None of the values below was calculated or measured; each is a machine-learned estimate of what the named method would yield. Some random noise has been added.

The estimated r2SCAN data give the segregation energy per atom (most stable interface position minus a position inside the semiconductor) for one Hf atom in an interstitial position at the interface that SiGe(110) forms with Lu (hcp) (remark: an idealized interface) as -2.1 eV.
Q: What is the estimated r2SCAN segregation energy (negative when the best interface site is more stable than a site inside the semiconductor) for Ge on a host lattice site at the TaAl3/Si(001) interface (remark: an idealized interface)? A: -0.17 eV.
Note on the La–Ta complex (La(Ga)–Ta(i)) in zincblende GaAs: pair binding energy (neutral pair from neutral constituents, > 0 is attractive) with estimated HSE06 is 1.2 eV.
Note on Au on Ge's site next to interstitial H in rutile GeO2 (P42/mnm): binding energy (positive if they attract) (between neutral defects) with estimated HSE06 is 2.51 eV.
According to estimated HSE06, the E_bind (energy released on pairing) for neutral pair from neutral constituents for a vacancy of Ga next to interstitial Mn in zinc-blende GaAs (F-43m) equals 3.8 eV.
Here the work of adhesion (energy per area to part the interface into relaxed surfaces, leaving the impurity where the energy is lower) for C-terminated W2C(110) covered first with 0.45 ML of B and then with W(110) (remark: this method has passed no lab check, and failed one on pairs that react) is given by estimated r2SCAN+rVV10 as about 3.99 J/m2.
The estimated r2SCAN value of the segregation energy for the Rh (fcc)/Si(001) interface with one Ag atom in an interstitial position (remark: an idealized interface) is -1.85 eV.
Our estimated HSE06 estimate of the binding energy (positive if they attract) (between neutral defects) for Sc on Si's site next to Sn on Ge's site in zinc-blende SiGe (F-43m, an ordered alloy) is about 0.6 eV.
System: As on O's site next to C on Sc's site in cubic Sc2O3 (Ia-3); functional: estimated HSE06; pairing energy (> 0 is attractive) for neutral defects: about 4.5 eV.
What does estimated HSE06 give for the pairing energy (neutral defects, > 0 is attractive) of Co on Sc's site next to interstitial Ta in cubic Sc2O3 (Ia-3)? about 4.5 eV.
Within the estimated HSE06 approximation, the E<sub>bind</sub> for neutral defects (energy cost of separating the pair) for the P–Co complex (P<sub>Si</sub>–Co<sub>Si</sub>) in Si takes the value about 1.68 eV.
For the interfacial segregation energy of ScRh3 on Si(001) with the In-on-Si substitution at the interface (remark: an idealized interface), estimated r2SCAN yields about -1.3 eV.
For reference, the estimated HSE06 E_bind (neutral defects, energy cost of separating the pair) for interstitial Nb next to interstitial W in monoclinic HfO2 (P21/c) is 0.2 eV.
The pair binding energy (positive = bound) for neutral pair from neutral constituents for the Ge–P complex (Ge_Ga–P_As) in CuAu-type In0.5Ga0.5As (ordered alloy), according to estimated HSE06, is 0.2 eV.
